# ML estimates (not calculations)

ML-GGA-PBEsol run on LaTi₇Ta₈C₁₆ [#2] finished: shear modulus = 196 GPa
ML-r²SCAN run on Y2NiGa10 [I4/mmm] finished: shear modulus = 34 GPa